Estimates, from a fitted model

Columns: ML-estimated band gap [eV]; ML-estimated modulus of compression [GPa]; ML-estimated thermal conductivity λ [W m⁻¹ K⁻¹]
MoSe<sub>1.92</sub>Te<sub>0.08</sub>, 1.45 47.0 20.9
InCs(WO<sub>4</sub>)<sub>2</sub>, 4.62 30.4 2.48
NdOBr<sub>0.97</sub>I<sub>0.03</sub>, 4.88 52 2.48
SrTa<sub>2</sub>La<sub>2</sub>O<sub>9</sub>, 4.32 118 1.44
ZrSe<sub>1.99</sub>S<sub>0.01</sub>, 1.14 35.7 5.7
triclinic MgSe<sub>2</sub>O<sub>7</sub> (P-1), 4.89 35.8 3.64
Ni<sub>0.1</sub>Fe<sub>0.9</sub>Al<sub>2</sub>O<sub>4</sub>, 3.15 206 6.6
Cr0.32Mn1.68O3, 1.45 163 3.54